Predictions of a model fitted to DFT

We ran ML-r2SCAN + SOC on Mg4TeSe2S (space group P-4m2, tetragonal) and found that its conduction spin splitting is 0.0 meV.